formula, space group, theory, result
MnGeS3, P21/c, ML-HSE06, electronic permittivity 5.15
ScGaN2, "Pna21, orthorhombic", ML-r2SCAN, electronic permittivity 5.96
Ba2CoNiO6, "P-1, triclinic", ML-HSE06, electronic permittivity 5.96
GaScO3, "P21, monoclinic", ML-r2SCAN, electronic permittivity by r2SCAN 3.97
nickelous carbonate (NiCO3), "R-3, rhombohedral", "ML-HSE06, on the structure from r2SCAN+U", electronic permittivity 3.36
Li2NiTi4O4(PO4)4, "P-1, triclinic", "ML-HSE06, on the structure from r2SCAN+U", electronic permittivity 3.50
HfTi3O8, "P-3c1, trigonal", ML-r2SCAN, electronic permittivity by r2SCAN 6.44
ScBiTe3, "Cmc21, orthorhombic", ML-r2SCAN and r2SCAN+rVV10, electronic permittivity 13.3
KGdGe2O6, "C2/c, monoclinic", ML-r2SCAN+U and HSE06, electronic permittivity 3.03
Ca3NiO4, "R-3m, rhombohedral", ML-r2SCAN, electronic permittivity by r2SCAN 4.04
LaGeAsO6, P-6m2, ML-r2SCAN, electronic permittivity by r2SCAN 3.69
BiAs3O9, C2221, ML-r2SCAN, electronic permittivity 3.55
Sr2Fe2O2Se3, "C2/m, monoclinic", ML-HSE06, electronic permittivity 6.08
Al2V5Ga2WO17, "R3, rhombohedral", ML-r2SCAN+U and HSE06, electronic permittivity 5.15
Pb2FeNbO6, "Fm-3m, cubic", ML-r2SCAN, electronic permittivity by r2SCAN 7.30
Mn7V6SiO24, P21/c, "ML-HSE06, on the structure from r2SCAN+U", electronic permittivity 4.15